Estimates for ideal, clean interfaces

| formula | method | remark | result |
|---|---|---|---|
| CuSbS2 (001)/Ba3In2O6 (001) | ML-estimated r2SCAN+rVV10 | - | work of separation per unit area 0.54 J m⁻² |
| Os(0001) on ReO3(110) (rhenium trioxide structure) | ML-estimated r2SCAN+rVV10 | this method has passed no lab check, and failed one on pairs that react | interface separation energy 1.11 J m⁻² |